Approximate values from a learned model for possibly hypothetical materials.

CuFeF6 in R-3; ML-r2SCAN+U (remark: without LO-TO splitting); highest optical phonon frequency at Γ: 580 1/cm
magnesium hydroxide (Mg(OH)$_{2}$) in P$\bar{3}$m1; ML-r2SCAN+U+rVV10 (remark: without LO-TO splitting); highest optical phonon frequency at Γ: 3775 1/cm